Properties predicted by machine learning for known or invented materials (not first-principles results).

Task: estimate the ML-r2SCAN+U result for Y$_{3}$FeO$_{6}$ (Cmc2$_{1}$) (calculated at 300 K).
Answer: lattice thermal diffusivity 2.2 mm²/s

Task: estimate the ML-DFT-r2SCAN result for CaSn(GaO$_{3}$)$_{2}$ (R-3) (calculated at 300 K).
Answer: lattice thermal diffusivity 3.8 mm²/s

Q: What does ML-r2SCAN+rVV10 give for BaScAgTe$_{3}$ (Cmcm) (calculated at 300 K)?
A: The lattice thermal diffusivity is 1.0 mm²/s.

Q: What does ML-DFT-r2SCAN give for BaY$_{3}$Mg$_{2}$Tl$_{3}$S$_{9}$ (R3c) (calculated at 300 K)?
A: The lattice thermal diffusivity is 0.5 mm²/s.

Q: What does ML-DFT-r2SCAN give for HoPSe4 (I-4) (at 300 K)?
A: The lattice thermal diffusivity is 0.5 mm²/s.

Q: What does ML-DFT-r2SCAN give for Li3CuO3 (P42/mnm) (at 300 K)?
A: The lattice thermal diffusivity is 1.7 mm²/s.

Task: estimate the ML-DFT-r2SCAN result for Tl$_{3}$AgMo$_{2}$O$_{8}$ (P-3m1) (calculated at 300 K).
Answer: lattice thermal diffusivity 0.32 mm²/s

Q: What does ML-DFT-r2SCAN give for RbCa(SiO$_{3}$)F (P-62m) (calculated at 300 K)?
A: The lattice thermal diffusivity is 0.9 mm²/s.

Q: What does ML-r2SCAN+U give for Ba$_{2}$CoO$_{3}$ (Cmce) (calculated at 300 K)?
A: The lattice thermal diffusivity is 1.3 mm²/s.

Task: estimate the ML-r2SCAN+rVV10 result for ZnCd$_{7}$Te$_{8}$ (F-43m) (calculated at 300 K).
Answer: lattice thermal diffusivity 3.3 mm²/s

Q: What does ML-DFT-r2SCAN give for Cd$_{3}$SrSe$_{4}$ (R3m) (calculated at 300 K)?
A: The lattice thermal diffusivity is 1.2 mm²/s.

Q: What does ML-r2SCAN+rVV10 give for GeSeS (C2/m) (calculated at 300 K)?
A: The lattice thermal diffusivity is 3.7 mm²/s.

Task: estimate the ML-DFT-r2SCAN result for Cs$_{2}$Mo$_{3}$O$_{9}$(SO$_{3}$) (P6$_{3}$) (calculated at 300 K).
Answer: lattice thermal diffusivity 0.6 mm²/s

Task: estimate the ML-DFT-r2SCAN result for sodium orthotellurate (Cmcm) (calculated at 300 K).
Answer: lattice thermal diffusivity 1.1 mm²/s

Task: estimate the ML-r2SCAN+rVV10 result for BiYSe3 (R3m) (at 300 K).
Answer: lattice thermal diffusivity 2.1 mm²/s

Q: What does ML-r2SCAN+U give for FrTi$_{8}$Ag$_{7}$F$_{48}$ (P1) (calculated at 300 K)?
A: The lattice thermal diffusivity is 0.37 mm²/s.

Q: What does ML-DFT-r2SCAN give for BaGaPO (Imma) (at 300 K)?
A: The lattice thermal diffusivity is 2.5 mm²/s.

Q: What does ML-DFT-r2SCAN give for Ti(PO$_{4}$)H (C2/c) (calculated at 300 K)?
A: The lattice thermal diffusivity is 3.3 mm²/s.

Task: estimate the ML-DFT-r2SCAN result for Zn4Ga6O13 (Iba2) (at 300 K).
Answer: lattice thermal diffusivity 5 mm²/s

Q: What does ML-DFT-r2SCAN give for Li$_{3}$PaSn$_{2}$Se$_{6}$ (C2/m) (calculated at 300 K)?
A: The lattice thermal diffusivity is 0.6 mm²/s.

Q: What does ML-DFT-r2SCAN give for langasite-type Sr$_{3}$Al$_{3}$NbSi$_{2}$O$_{14}$ (calculated at 300 K)?
A: The lattice thermal diffusivity is 1.2 mm²/s.

Task: estimate the ML-r2SCAN+U result for La3WO7 (P212121) (at 300 K).
Answer: lattice thermal diffusivity 0.9 mm²/s

Q: What does ML-DFT-r2SCAN give for Ca4TiN4 (P21/c) (at 300 K)?
A: The lattice thermal diffusivity is 2.0 mm²/s.

Q: What does ML-DFT-r2SCAN give for CaSm$_{2}$F$_{8}$ (C2/m) (calculated at 300 K)?
A: The lattice thermal diffusivity is 1.0 mm²/s.